Approximate values: calculated results with some random noise added.

Result for N on C's site next to Sn on C's site in C (Fd-3m), approximate r2SCAN meta-GGA level, transition level above valence band (+1/0): 3.12 eV.
[approximate r2SCAN+rVV10 with HSE06 band edges] The valence offset (film less substrate) for Pm-3m LaAlO3(110) on Pnma CaMnO3(001) is 0.45 eV.
We report the approximate PBE0 transition level above valence band (+3/+1) for S on O's site next to interstitial F in α-quartz SiO2 (P3221) (remark: S_O–F_i(+3) can rearrange into a lower defect; S_O–F_i(+3) may not be converged; the host may rearrange around S_O–F_i(+3)) as 0.57 eV.
The approximate r2SCAN+rVV10 value of the work of separation for P213 FeSi(100) on P63cm YInO3(10-10) is 2.31 J/m².
In the case of a pair made of N replacing O and Y replacing Ti in anatase TiO₂ (I4₁/amd), the binding energy (positive if they attract) (Fermi level at the conduction band's bottom) from approximate HSE06 hybrid DFT is about 0.5 eV.
Using approximate r2SCAN+rVV10 with HSE06 band edges, we find that the electron barrier from the lower sheet into the upper for In2Se3-oct on phosphorene (remark: unreliable, as it has next to no gap) is -1.08 eV.
Result for GeAsSe(001)/CsAuCl₃(001), approximate r2SCAN+rVV10 level, work of separation: about 0.8 J/m².
Modelling Ti₅Te₄(110)/Nb(110) with approximate r2SCAN+rVV10, one finds that the work of separation is 2.2 J/m².
If you need the lowest energy found relative to the nearest pair (charge 0, 4.37 Å apart) for a pair made of Hf replacing Al and Zn replacing Al in AlN, approximate r2SCAN meta-GGA gives about 0.10 eV.
Result for interstitial Co (Coᵢ) diffusion in GaSb (+1 charge state, unpaired electrons: 2) (remark: The search reached its limit of time before it had tried every likely hop, so a lower path is likelier than usual), approximate r2SCAN meta-GGA level, migration barrier (in all three dimensions): 0.5 eV.
Approximate HSE06 hybrid DFT binding energy (positive if they attract) (between neutral defects) for a pair made of substitutional In and substitutional In in Ge: 0.37 eV.
What does approximate r2SCAN+rVV10 with HSE06 band edges give for the conduction offset (film less substrate) of WS₂(0001) on Ba₂HfS₄(110)? about 0.7 eV.
Within approximate r2SCAN+rVV10 with HSE06 band edges, the hole barrier from the lower sheet into the upper for a LaOCl/MoSi₂N₄ van der Waals heterostructure (remark: this method failed a lab check: barrier for holes) comes to about 2.42 eV.
Density functional theory with approximate r2SCAN (VASP, on a learned potential's structure, cutoff ev: 450, mesh ang: 32, semicore: True) puts the segregation energy per defect for a (112̄2) GB in ruthenium decorated with S in void 1 and missing both its loosely packed and its tightly packed Ru atom at -2.0 eV.
The table lists the approximate HSE06 hybrid DFT partition energy (inside Ge less inside Si) for Tl replacing Ge or Si at the interface between Ge and the Si(111) substrate (1.95×10¹⁴ per cm²) as -0.42 eV.
The entry for interstitial H next to interstitial N in wurtzite AlN (P63mc) (remark: H_i–N_i(-4) may not be converged) records the approximate PBE0 binding energy (positive if they attract) (H_i(-1) + N_i(-3) → H_i–N_i(-4)) as about -0.64 eV.
This section concerns a pair made of a N-on-B antisite defect and a N-on-B antisite defect in h-BN (P6₃/mmc) (remark: the host may rearrange around N_B–N_B(-1)), whose transition level above valence band (0/-1) in approximate HSE06 hybrid DFT is 4.73 eV.
